Surrogate-model predictions

ML-estimated r2SCAN+rVV10 gives NbN(101̄0) [P6̄m2] on top of ZnSe₂(100) [Pa3̄] (remark: this method failed a lab check: work of separation) an interfacial work of separation of 0.37 J m-2.
ML-estimated r2SCAN+rVV10 gives RuAl(110)/KTaO₃(110) (remark: this method failed a lab check: a work of adhesion's change between two substrates) an interfacial work of separation of 0.98 J m-2.
ML-estimated r2SCAN+rVV10 gives RuB₂(110) [Pmmn] on top of ZnGa₂S₄(100) [I4̄] (remark: this method failed a lab check: work of separation) an interfacial work of separation of 1.09 J m-2.
ML-estimated r2SCAN+rVV10 gives MoSe₂(0001) [P6₃/mmc] on top of Xe(111) [Fm3̄m] an interfacial work of separation of 0.16 J m-2.
ML-estimated r2SCAN+rVV10 gives AuSn(101̄0) [P6₃/mmc] on top of GeSb₂Te₄(0001) [R3̄m] (remark: this method failed a lab check: work of separation) an interfacial work of separation of 0.47 J m-2.
ML-estimated r2SCAN+rVV10 predicts that Pd(100) [Fm3̄m] on top of MgAg(100) [Pm3̄m] has an interfacial work of separation of 3.56 J m-2.
ML-estimated r2SCAN+rVV10 gives P63/mmc Tl(10-10) on Im-3m Mo(110) an interfacial work of separation of 2.18 J m-2.
ML-estimated r2SCAN+rVV10 gives TiSi(110) [Pnma] on top of LaMg₂(110) [Fd3̄m] an interfacial work of separation of 2.33 J m-2.
ML-estimated r2SCAN+rVV10 gives ZrB₂(101̄1) [P6/mmm] on top of Ta₂Ni(110) [I4/mcm] an interfacial work of separation of 4.95 J m-2.
ML-estimated r2SCAN+rVV10 predicts that Zr₂Ni(101) [I4/mcm] on top of HfO₂(101̄) [P2₁/c] (remark: this method failed a lab check: work of separation) has an interfacial work of separation of 2.1 J m-2.
ML-estimated r2SCAN+rVV10 gives Ta₂Se(001) [P4/nmm] on top of MgIn₂S₄(100) [Fd3̄m] (remark: this method failed a lab check: work of separation) an interfacial work of separation of 0.33 J m-2.
ML-estimated r2SCAN+rVV10 predicts that I4/mmm Ca4As2O(101) on I4/m Ga2Te5(100) has an interfacial work of separation of 0.67 J m-2.
ML-estimated r2SCAN+rVV10 predicts that Ir₄Si₅(100) [P2₁/m] on top of Ho(0001) [P6₃/mmc] has an interfacial work of separation of 3.82 J m-2.
ML-estimated r2SCAN+rVV10 predicts that Mo₃Si(110) [Pm3̄n] on top of Rb₂Te(110) [Fm3̄m] (remark: this method failed a lab check: work of separation) has an interfacial work of separation of 1.04 J m-2.
ML-estimated r2SCAN+rVV10 gives Cs(100) [Im3̄m] on top of Ti₃O(0001) [P3̄1c] an interfacial work of separation of 0.82 J m-2.
ML-estimated r2SCAN+rVV10 predicts that HoMg(100) [Pm3̄m] on top of Cr₅B₃(001) [I4/mcm] has an interfacial work of separation of 4.33 J m-2.
ML-estimated r2SCAN+rVV10 gives FeNi(101) [P4/mmm] on top of CeO₂(111) [Fm3̄m] (remark: this method failed a lab check: work of separation) an interfacial work of separation of 2.19 J m-2.
ML-estimated r2SCAN+rVV10 gives Nb₂Se₃(101̄) [P2₁/m] on top of Bi₂Ir₂O₇(100) [Fd3̄m] an interfacial work of separation of 0.66 J m-2.
ML-estimated r2SCAN+rVV10 predicts that ScSi(111) [Cmcm] on top of Y₂BiO₂(001) [I4/mmm] has an interfacial work of separation of 1.83 J m-2.
ML-estimated r2SCAN+rVV10 predicts that TiSe(101̄0) [P6₃/mmc] on top of BaTiO₃(010) [Amm2] (remark: this method failed a lab check: work of separation) has an interfacial work of separation of 1.19 J m-2.
ML-estimated r2SCAN+rVV10 gives PtSn₂(110) [Fm3̄m] on top of YBO₃(100) [Cmcm] (remark: this method failed a lab check: work of separation) an interfacial work of separation of 0.88 J m-2.
ML-estimated r2SCAN+rVV10 gives Ni₃Si(110) [Pm3̄m] on top of LiGa(111) [Fd3̄m] an interfacial work of separation of 2.75 J m-2.
ML-estimated r2SCAN+rVV10 predicts that Pm-3n Nb3Pt(110) on Pnma TcP3(100) (remark: this method failed a lab check: work of separation) has an interfacial work of separation of 3.68 J m-2.
ML-estimated r2SCAN+rVV10 gives P-31c Ti6O(10-10) on I4/mcm W5Si3(100) an interfacial work of separation of 5.23 J m-2.
ML-estimated r2SCAN+rVV10 predicts that PdTe₂(0001) [P3̄m1] on top of GaAs(110) [F4̄3m] (remark: this method failed a lab check: work of separation) has an interfacial work of separation of 0.36 J m-2.
ML-estimated r2SCAN+rVV10 gives Au₂O₃(010) [Fdd2] on top of GeO₂(101) [P4₂/mnm] an interfacial work of separation of 1.31 J m-2.
ML-estimated r2SCAN+rVV10 gives CuAu(110) [P4/mmm] on top of Yb(100) [Fm3̄m] an interfacial work of separation of 2.67 J m-2.
ML-estimated r2SCAN+rVV10 predicts that BAs(100) [F4̄3m] on top of Cs₂P₃(001) [Fmmm] has an interfacial work of separation of 0.54 J m-2.
ML-estimated r2SCAN+rVV10 predicts that Ba(110)/corundum-structured Ga₂O₃(112̄0) (remark: this method failed a lab check: a work of adhesion's change between two substrates) has an interfacial work of separation of 2.05 J m-2.
ML-estimated r2SCAN+rVV10 predicts that P4/nmm ZrSiS(001) on Cmc21 Rb2Se3(010) (remark: this method failed a lab check: work of separation) has an interfacial work of separation of 0.33 J m-2.
ML-estimated r2SCAN+rVV10 predicts that Be(0001) [P6₃/mmc] on top of Ir(110) [Fm3̄m] has an interfacial work of separation of 5.24 J m-2.
ML-estimated r2SCAN+rVV10 predicts that P-43m Cu3VSe4(110) on R-3c LaAlO3(10-14) has an interfacial work of separation of 0.96 J m-2.